Output of a DFT surrogate (not simulated directly)

With ML-r2SCAN+rVV10, we obtain for Mg(BH4)2 [C2/c] a hole mass of 2.43 mₑ.
With ML-r2SCAN+rVV10, averaged at 300 K, we obtain for Na2TeO4 [C2/c] an avg. mh* of 8.3 mₑ.